Estimated by a model fitted to DFT

β-SiC, Hf at a C site next to interstitial H / ML-HSE06 (remark: shallow levels aren't counted) / ε(+2/+1) measured down from the conduction band edge 1.61 eV
alpha-quartz SiO2 (P3221), nearest-neighbor pair of a V_Si vacancy and Mg substituting for Si / ML-predicted HSE06 / neutral complex dissociation energy 3.58 eV
wurtzite GaN, nearest-neighbor pair of a N atom at an interstitial site and Cl replacing a N atom / ML-estimated HSE06 (remark: shallow levels aren't counted) / CBM-referenced depth of ε(+3/+1) 2.94 eV
wurtzite AlN (P63mc), Mn-on-Al substitution directly beside a vacancy left by a missing Al atom / surrogate HSE06 / association energy for Mn_Al(+1) + v_Al(0) → Mn_Al–v_Al(+1) 0.84 eV